InGaO$_{3}$ (R$\bar{3}$), C at the O position ($\mathrm{C_{O}}$) by ML-DFT-HSE06 (remark: further charges may be stable) -> transition level ε(+1/0) measured from the VBM 2.88 eV